Ag5HgRh2 in Amm2 by ML-r2SCAN+rVV10 -> predicted band-gap energy 0.00 eV
monoclinic Nb₈SeS in P2₁/m by ML-r²SCAN -> predicted band-gap energy 0.00 eV
(210) cubic GaSn₂Mo₁₂Ru surface in Pm3̄ by ML-r²SCAN -> work function Φ 4.34 eV
Co(0001) on a SiO₂(111) (α-cristobalite type) substrate by ML-r2SCAN+rVV10 (remark: this method failed a lab check) -> W_sep 0.83 J/m2
cubic GeTe(110) deposited on hexagonal GaS(0001) by ML-r2SCAN+rVV10 (remark: this method failed a lab check) -> W_sep 0.26 J/m2
Na2Ag3Bi in R-3m, (0001) surface by ML-BEEF-vdW, on RPBE's structures -> H adsorption energy (BEEF-vdW) 0.27 eV
Fe6GaCu5 in Immm by ML-HSE06 -> predicted band-gap energy 0.00 eV
HgZn4Si5As10 in C2 by ML-r2SCAN+rVV10 (remark: without LO-TO splitting) -> ω_max(Γ) 413 cm⁻¹
glassy Ge₀.₂₄Si₀.₂₁Se₀.₃₃S₀.₂₂ by ML-r²SCAN (remark: a learned potential made the glass) -> low-frequency dielectric constant 10.0
LaRhWO6 in Pmmn, (010) surface, from the bulk band edges by ML-r2SCAN+U -> VBM depth below vacuum 5.01 eV
amorphous N63Ta30Sr7 oxide by ML-r2SCAN+rVV10 (remark: a learned potential made the glass) -> Young modulus 51.9 GPa
orthorhombic Ba₄PtTi₂O₁₀ in Cmce, N incorporated on the O sublattice by ML-HSE06 (remark: further charges may be stable) -> acceptor level (0/-1) above E_v 1.69 eV
tetragonal Mn₈Al₄SiGe₃ in P4̄m2 by ML-r²SCAN -> modulus of rigidity (G) 64 GPa
monoclinic Ca₃In₆SiAsN₆ in C2/c by ML-r2SCANh -> enthalpy of formation -0.58 eV atom⁻¹
1L ZrSe₃ contacted by TiTe₂ by ML-r2SCAN+rVV10 with HSE06 band edges (remark: this method failed a lab check) -> φ_Bn 0.46 eV
orthorhombic InSbTe in Pnma, antisite Sb on the Te sublattice by ML-HSE06 (remark: further charges may be stable) -> donor level (+1/0) above E_v 0.08 eV